Estimated by a model fitted to DFT

Within ML-r2SCAN+rVV10, orthorhombic perovskite SrRuO$_3$(010)/cubic SrPd$_2$(100) is found to have an interfacial work of separation of 2.68 J/m2.
Cmc21 Rb2S3(010) on Cmce Bi2TeO6(010) was studied in ML-r2SCAN+rVV10, where its interfacial work of separation equals 0.81 J/m2.